Note: every value here is a machine-learned estimate of the named method's result; none was calculated or measured. Some random noise has been added.

Using estimated DFT-HSE06, we find that the complex binding energy (neutral defects, energy cost of separating the pair) for Al on Si's site next to interstitial N in α-quartz SiO2 (P3221) is 1.4 eV.
The entry for one Fe atom in an interstitial position at the plane of contact between amorphous Dy0.9Si0.1O1.55 and SiGe(001) (remark: an idealized interface; a learned potential made the glass) records the estimated DFT-r2SCAN segregation energy (best interface site versus semiconductor bulk, negative values favour pile-up) as -2.3 eV.
The table lists the estimated DFT-r2SCAN energy of segregation (dopant at the optimal interface site minus dopant in the semiconductor) for an extra Cr atom between lattice sites at the boundary between Si(110) and a film of Ga (remark: an idealized interface) as -1.82 eV.
The estimated r2SCAN+rVV10 film-substrate work of separation (including relaxation, with the impurity remaining on the surface where it is more stable) for the Rh(001)/corundum-structured Ga2O3(11-20) stack with O at a dose of 1.4e15 cm^-2 between the layers (remark: this method failed a lab check: a work of adhesion's change between two substrates) is 0.4 J/m2.
The relaxed separation work (lower of the values for leaving the impurity on the film or on the substrate) obtained with estimated DFT-r2SCAN for the Zn(0001)/SrMoO4(001) interface with B at an areal density of 9.2 nm^-2 (remark: not checked against measurements) is 0.3 J/m2.
For a system consisting of a vacancy of W next to interstitial Hf in 2H-WSe2 (P63/mmc), the estimated DFT-HSE06 binding energy Eb (neutral defects, positive = bound) is 6.1 eV.
Estimated DFT-HSE06 puts the binding energy Eb (energy released on pairing) for neutral pair from neutral constituents for the As-F pair (As_Si–F_i) in zinc blende SiGe (chemically ordered alloy) at 1.8 eV.
Using estimated DFT-HSE06, we find that the incremental interstitial binding energy for Si containing one Fe atom in an interstitial position attached to a single Se4V defect (remark: all defects neutral) is about 0.8 eV.
Within the estimated DFT-HSE06 approximation, the binding energy (positive if they attract) (between neutral defects) for a pair made of a gallium dopant on an indium site and the silver interstitial in zinc blende InP (F-43m) takes the value about 0.4 eV.
Checked the estimated r2SCAN+rVV10 relaxed separation work (lower of the values for leaving the impurity on the film or on the substrate) for a film of Cu(001) on N-terminated tungsten carbide-structured TaN(10-12) with O at an areal density of 2.2 nm^-2 at the interface (remark: this method has passed no lab check, and failed one on pairs that react) and got 2.0 J/m2.
Estimated binding energy of the complex (isolated defects minus complex) for neutral defects for a complex of an antimony dopant on a germanium site and a zinc dopant on a germanium site (SbGe–ZnGe) in zinc blende SiGe (F-43m, #216, ordered alloy phase) (estimated DFT-HSE06): about 1.4 eV.
If estimated DFT-r2SCAN is used for B on a host lattice site at the boundary between Ge(110) and a film of TiNiGa (remark: an idealized interface), the resulting segregation energy per atom (most stable interface position minus a position inside the semiconductor) is -0.8 eV.
In the case of the C interstitial at the interface of Ge(111) with an overlayer of CoSi (remark: an idealized interface), the interface segregation energy from estimated DFT-r2SCAN is about -1.7 eV.
Estimated DFT-r2SCAN | Al occupying one Ge site placed at the Zr5Ge3-on-Ge(111) interface (remark: an idealized interface) | segregation energy (minimum dopant energy over interface sites minus its energy within the semiconductor) | about -0.40 eV
Estimated DFT-HSE06 | the Cr_i defect added to the vacancy-dopant cluster Sn4V in diamond cubic Si (Fd-3m) (remark: all defects neutral) | binding energy of the added interstitial | 1.6 eV
Applied to the Na interstitial complexed with the F interstitial in zinc-blende SiGe (ordered alloy structure), estimated DFT-HSE06 gives the complex binding energy (positive = bound) for neutral pair from neutral constituents as 1.1 eV.
What does estimated DFT-HSE06 give for the association energy (positive = bound) for neutral pair from neutral constituents of a Mo–vacancy defect pair (Mo_i–V_Zn) in zinc-blende ZnS (F-43m, No. 216)? 5.7 eV.
